BiFe<sub>3</sub>O<sub>6</sub> in No. 148
functional: ML-HSE06, of the electrons alone, at long wavelengths
birefringence Δn: 0.070

V<sub>4</sub>Sc<sub>10</sub>O<sub>25</sub> in No. 13
functional: ML-hybrid DFT (HSE06)
birefringence Δn: 0.073

HfEuSi<sub>2</sub>O<sub>7</sub> in No. 5
functional: ML-hybrid DFT (HSE06)
birefringence Δn: 0.045

K3RbAg8B4O12 in Pnma
functional: ML-DFT (r2SCAN)
birefringence Δn: 0.054

HgNaBr<sub>3</sub> in No. 36
functional: ML-r2SCAN, of the electrons alone, at long wavelengths
birefringence Δn: 0.172

sodium niobate in No. 36
functional: ML-r2SCANh, of the electrons alone, at long wavelengths
birefringence Δn: 0.133

Mg3AlAs3 in Pnma
functional: ML-hybrid DFT (HSE06)
birefringence Δn: 0.111

Cu<sub>3</sub>Sr<sub>2</sub>O<sub>4</sub>Br<sub>2</sub> in No. 139
functional: ML-hybrid DFT (HSE06)
birefringence Δn: 0.251

K2CoS2 in Ibam
functional: ML-r2SCAN+rVV10 and HSE06
birefringence Δn: 0.240

gallium niobate in No. 65
functional: ML-DFT (r2SCAN)
birefringence Δn: 0.315

C6H6AsBrO3 in P21/c
functional: ML-r2SCAN and r2SCAN+rVV10
birefringence Δn: 0.222

MgMn4FeH12 in Pmma
functional: ML-hybrid DFT (HSE06)
birefringence Δn: 0.182

KC<sub>3</sub>O<sub>3</sub> in No. 12
functional: ML-DFT (r2SCAN)
birefringence Δn: 0.804

Na2NiGaF7 in Imma
functional: ML-r2SCAN+U and HSE06
birefringence Δn: 0.005

Ru<sub>4</sub>Sr<sub>5</sub>O<sub>15</sub> in No. 165
functional: ML-hybrid DFT (HSE06)
birefringence Δn: 0.146

Sn<sub>2</sub>Mg<sub>6</sub>Si in No. 71
functional: ML-DFT (r2SCAN)
birefringence Δn: 0.014